Estimated by a model fitted to DFT

monoclinic hafnia [P2_1/c], Na-vacancy pair (Na_i–V_Hf); surrogate HSE (remark: shallow levels aren't counted); (0/-1) CTL above the VBM: 1.54 eV